a-Al–La–Si–O (19 at.% Al, 13.6 at.% La, 6.2 at.% Si and 61.2 at.% O)
functional: an ML model of a learned potential
ρ: 4.22 g cm⁻³

NbTl3S4 (Pnma)
functional: ML-DD-r2SCANH with spin-orbit coupling
predicted bandgap energy: 2.95 eV

CoMnEuSi2 (P4/nmm), (103) surface plane
functional: ML-r2SCAN
surface energy γ: 1.42 J m-2

AlSc3N4 (Cm), neutral vacancy on the scandium sublattice (VSc), in the scandium-rich limit
functional: ML-r2SCAN
E_f: 9.10 eV

RuSb2 (P21/c), (100) surface plane
functional: ML-r2SCAN
r²SCAN ΔE_ads(C): 3.50 eV

Ni12In4Zn12Al8Mg3Ca3 (Amm2)
functional: ML-r2SCAN
electrical resistivity at 300 K: 20.6 μΩ·cm

Se(10-10) [P3121] covered by Nb(111) [Im-3m]
functional: ML-r2SCAN+rVV10
remark: this method failed a lab check
work of separation W_sep: 4.65 J m-2

Ca3BaSi2Te8 (Pnnm)
functional: ML-r2SCAN
average LTC at 300 K excluding isotope scattering, from r2SCAN Boltzmann transport calculations: 0.49 W/(m·K)